Machine-learning estimates for materials that may not exist:

Pd3Sn(111)/LaVO4(010) Schottky contact by ML-r2SCAN+rVV10 with HSE06 band edges (remark: this method failed a lab check) -> Ec − EF at the interface 1.23 eV
Pd2Si(10-10)/BaSi2O5(100) Schottky contact by ML-r2SCAN+rVV10 with HSE06 band edges (remark: this method failed a lab check) -> Ec − EF at the interface 2.95 eV
RuO2(100)/Ge2Sb2Te5(0001) Schottky contact by ML-r2SCAN+rVV10 with HSE06 band edges (remark: this method failed a lab check) -> Ec − EF at the interface 0.39 eV
NbAs(001)/Y6WO12(10-11) Schottky contact by ML-r2SCAN+rVV10 with HSE06 band edges (remark: this method failed a lab check) -> Ec − EF at the interface 0.44 eV
Pt(111)/RbH(100) Schottky contact by ML-r2SCAN+rVV10 with HSE06 band edges (remark: this method failed a lab check) -> Ec − EF at the interface 0.81 eV
Fe4N(110)/CdCl2(0001) Schottky contact by ML-r2SCAN+rVV10 with HSE06 band edges (remark: this method failed a lab check) -> Ec − EF at the interface 0.32 eV
Nb3Pt(111)/BiGaO3(010) Schottky contact by ML-r2SCAN+rVV10 with HSE06 band edges (remark: this method failed a lab check) -> Ec − EF at the interface 0.31 eV
Ti(0001)/SrTa2O6(001) Schottky contact by ML-r2SCAN+rVV10 with HSE06 band edges (remark: this method failed a lab check) -> Ec − EF at the interface 0.42 eV
PdTe2(0001)/LiF(100) Schottky contact, coincidence cell 2 by ML-r2SCAN+rVV10 with HSE06 band edges (remark: this method failed a lab check) -> Ec − EF at the interface 5.58 eV
Ag(100)/hexagonal MoTe2(0001) Schottky contact by ML-r2SCAN+rVV10 with HSE06 band edges (remark: this method failed a lab check) -> Ec − EF at the interface 0.30 eV
TaGe2(10-10)/Sr4P2O(001) Schottky contact by ML-r2SCAN+rVV10 with HSE06 band edges (remark: this method failed a lab check) -> Ec − EF at the interface 0.51 eV
Pm-3m LaZn(100) on Pnma CaTiO3(010) by ML-r2SCAN+rVV10 with HSE06 band edges (remark: this method failed a lab check) -> Ec − EF at the interface 0.11 eV
YSi(111)/KF(100) Schottky contact by ML-r2SCAN+rVV10 with HSE06 band edges (remark: this method failed a lab check) -> Ec − EF at the interface 1.50 eV
CoSn2(110)/InSe(0001) (P6_3/mmc) Schottky contact by ML-r2SCAN+rVV10 with HSE06 band edges (remark: this method failed a lab check) -> Ec − EF at the interface -0.07 eV
NbGe2(10-10)/ZnSb2O6(100) Schottky contact by ML-r2SCAN+rVV10 with HSE06 band edges (remark: this method failed a lab check) -> Ec − EF at the interface -0.42 eV
MoSi2(101)/LiO(10-10) Schottky contact by ML-r2SCAN+rVV10 with HSE06 band edges (remark: this method failed a lab check) -> Ec − EF at the interface 3.08 eV